According to ML-r2SCAN with HSE06 band edges, the silicon self-interstitial in triclinic RaSiO₃ in P1̄ (growth conditions giving the lowest defect formation energy) (remark: further charges may be stable) has a defect formation energy of the +2 charge state for EF at the valence band edge of -3.02 eV. At the ML-r2SCAN+rVV10 with HSE06 band edges level, a vacancy on the silicon sublattice in orthorhombic Sr₂SiSe₄ in Ama2 (growth conditions giving the lowest defect formation energy) (remark: further charges may be stable) shows a defect formation energy of the +2 charge state for EF at the valence band edge of 0.09 eV.